# Neural-network predictions for known or invented materials

Ta$_2$AlC(0001)/ZnSnAs$_2$(101) interface / ML-r²SCAN+rVV10 (remark: this method failed a lab check) / work per unit area to separate the interface into two free surfaces 2.95 J/m²
Fe(110)/InSe(0001) [P6$_3$/mmc] interface / ML-r²SCAN+rVV10 (remark: this method failed a lab check) / work per unit area to separate the interface into two free surfaces 1.26 J/m²
LaPt$_2$(110)/SnO(001) interface / ML-r²SCAN+rVV10 (remark: this method failed a lab check) / work per unit area to separate the interface into two free surfaces 1.30 J/m²
P21/c Ca3WO6(001) on Fm-3m Li2O(111) / ML-r²SCAN+rVV10 (remark: this method failed a lab check) / work per unit area to separate the interface into two free surfaces 1.16 J/m²
AlB$_2$(0001)/Ga$_7$Te$_{10}$(01$\bar{1}$2) interface / ML-r²SCAN+rVV10 (remark: this method failed a lab check) / work per unit area to separate the interface into two free surfaces 0.82 J/m²
PdCu$_3$(111)/La$_2$Si$_2$O$_7$(011) interface / ML-r²SCAN+rVV10 (remark: this method failed a lab check) / work per unit area to separate the interface into two free surfaces 0.78 J/m²
I4/m Ga2Te5(100) on I-42d CuInS2(101) / ML-r²SCAN+rVV10 (remark: this method failed a lab check) / work per unit area to separate the interface into two free surfaces 0.37 J/m²
SrTiO$_3$(110)/Cu$_3$TaS$_4$(110) interface / ML-r²SCAN+rVV10 (remark: this method failed a lab check) / work per unit area to separate the interface into two free surfaces 0.94 J/m²